Reminder to self: ML-estimated volume modulus of CaKO4P (Pnma) = 47.4 GPa. Reminder to self: ML-estimated volume modulus of SSnSr = 42.5 GPa. Reminder to self: ML-estimated volume modulus of Fe1.25Mg0.75GeO4 = 140 GPa. Reminder to self: ML-estimated volume modulus of O2SnSr = 42.4 GPa.